Surrogate-model predictions

ML-estimated HSE06 predicts that the nearest-neighbour configuration of the Na_i defect and substitutional C on the O site in monoclinic HfO2 (space group P21/c) (remark: shallow levels aren't counted) has a transition level above valence band (+5/+2) of 2.62 eV.

surrogate HSE06 gives Ag on Ga's site next to interstitial Cl in wurtzite GaN (space group P63mc) (remark: shallow levels aren't counted) a ε(+1/0) − E_V of 0.48 eV.

ML-HSE06 gives Fe at an interstitial site as a nearest neighbour of substitutional Sb on the La site in hexagonal La2O3 (remark: shallow levels aren't counted) a -2/-4 ionization level above the VBM of 5.19 eV.

surrogate HSE06 predicts that one Y atom in place of a host Zr atom paired with substitutional Ba on the Zr site at nearest-neighbour distance in Hf0.5Zr0.5O2 in hafnia's polar orthorhombic form, with Hf and Zr in alternate (001) planes (remark: shallow levels aren't counted) has a transition level above valence band (-1/-3) of 1.71 eV.

ML-HSE06 gives S on N's site next to a vacancy of Si in beta-Si3N4 (space group P63/m) (remark: shallow levels aren't counted) a transition level above valence band (0/-1) of 1.51 eV.

ML-estimated HSE06 gives substitutional Ag on the Si site as a nearest neighbour of one In atom in place of a host Si atom in silicon (remark: shallow levels aren't counted) a ε(0/-1) above the valence band maximum of 0.67 eV.

estimated HSE06 gives Ta at a site normally held by Ga with Cu occupying one Ga site as its nearest neighbour in zinc-blende GaAs (remark: shallow levels aren't counted) a ε(+1/0) − E_V of 0.02 eV.

ML-estimated HSE06 predicts that C on N's site next to Zn on Al's site in 2H-AlN (remark: shallow levels aren't counted) has a transition level above valence band (-1/-2) of 2.9 eV.

surrogate HSE06 gives C on the F site next to Na in place of one Ca atom in fluorite CaF2 (remark: shallow levels aren't counted) a (+4/+2) level measured from the valence band maximum of 3.88 eV.

ML-estimated HSE06 predicts that Br at a Te site next to a C_i interstitial in zinc-blende CdTe (remark: shallow levels aren't counted) has a transition level above valence band (+3/+1) of 0.03 eV.

ML-HSE06 predicts that Li on the B sublattice with a single Li atom replacing B as its nearest neighbour in bulk hexagonal BN (remark: shallow levels aren't counted) has a transition level above valence band (0/-1) of 2.39 eV.

ML-predicted HSE06 gives an extra Mn atom between lattice sites directly beside C occupying one O site in m-ZrO2 (remark: shallow levels aren't counted) a transition level above valence band (+3/+1) of 2.49 eV.

estimated HSE06 gives antimony substituting for silicon beside substitutional lutetium on the carbon sublattice in 3C-SiC (space group F-43m) (remark: shallow levels aren't counted) a transition level above valence band (+3/+2) of 0.2 eV.

ML-predicted HSE06 gives the Re_In substitutional defect immediately neighbouring F on the O sublattice in bixbyite In2O3 (space group Ia-3) (remark: shallow levels aren't counted) a +2/+1 level, VBM-referenced of 2.45 eV.

ML-HSE06 predicts that Li on B's site next to Zr on B's site in cubic BAs (remark: shallow levels aren't counted) has a +1/0 thermodynamic level (from VBM) of 0.31 eV.

ML-predicted HSE06 predicts that a complex of a single O vacancy and Zn occupying one Y site at nearest-neighbour separation in bixbyite Y2O3 (remark: shallow levels aren't counted) has a +1/0 thermodynamic level (from VBM) of 3.68 eV.